Estimated by a model fitted to DFT

surrogate HSE06 run on α-quartz SiO2, F on O's site next to interstitial Cr (remark: shallow levels aren't counted) finished: ε(+2/+1) referenced to the valence band edge = 2.28 eV
surrogate HSE06 run on rutile TiO2, 1NN complex of substitutional Si on the O site with B substituting for Ti finished: neutral-state association energy = 3.61 eV
ML-HSE06 run on hexagonal GaN, substitutional Y on the Ga site in the first coordination shell of Sn at a site normally held by Ga finished: neutral complex dissociation energy = -0.03 eV
estimated HSE06 run on Hf0.5Zr0.5O2 in hafnia's polar orthorhombic form, with Hf and Zr in alternate (001) planes, Mg_Hf-Mg_Zr complex (remark: shallow levels aren't counted) finished: -1/-2 charge-state transition energy above the VBM = 1.41 eV
ML-estimated HSE06 run on α-Al2O3 (R-3c), nearest-neighbour pair of substitutional Sr on the Al site and the H interstitial finished: binding energy (positive if they attract) (Sr_Al(-1) + H_i(+1) → Sr_Al–H_i(0)) = 0.97 eV
ML-predicted r2SCAN run on Sc2O3 (Ia-3), migration of interstitial germanium, bixbyite, charge 0 finished: migration enthalpy = 1.06 eV
ML-predicted r2SCAN run on Y3Al5O12, As(O) diffusing via V(O) in charge state +1, garnet finished: rate-limiting migration barrier = 2.21 eV
surrogate r2SCAN run on fluorite CaF2, Si(Ca) diffusing via V(Ca) carrying total charge 0 finished: diffusion barrier = 1.97 eV
ML-estimated r2SCAN run on SiC (P63mc), Re migration by the vacancy mechanism, 4H, on C's site, paired with a vacancy of C, charge +1 finished: migration barrier = 5.33 eV
estimated HSE06 run on tetragonal SrTiO3, B_Ti-Cl_i complex finished: binding energy (positive if they attract) (B_Ti(-1) + Cl_i(+1) → B_Ti–Cl_i(0)) = 0.84 eV
ML-predicted HSE06 run on HfSiO4 (I41/amd), Si_Hf-Ta_Si pair finished: binding energy (positive if they attract) (Si_Hf(-2) + Ta_Si(0) → Si_Hf–Ta_Si(-2)) = 1.58 eV
ML-predicted HSE06 run on rutile SnO2, complex of Ag substituting for Sn and F at a site normally held by O at nearest-neighbour separation finished: binding energy evaluated at mid-gap = 1.5 eV
ML-predicted HSE06 run on β-Ga2O3, complex of C in place of one Ga atom and an O atom at an interstitial site (remark: shallow levels aren't counted) finished: transition level above valence band (+1/-1) = 2.67 eV
ML-predicted r2SCAN run on Y2O3, Se on interstitial sites in charge state -2, bixbyite finished: rate-limiting migration barrier = 1.7 eV
ML-predicted r2SCAN run on ZrN (Fm-3m), substitutional Pd on the N sublattice diffusing with a N vacancy, rock-salt finished: migration energy = 3.68 eV
estimated HSE06 run on h-BN (P63/mmc), interstitial C next to interstitial Cl finished: fixed-charge binding energy for C_i(0) + Cl_i(+1) → C_i–Cl_i(+1) = 1.99 eV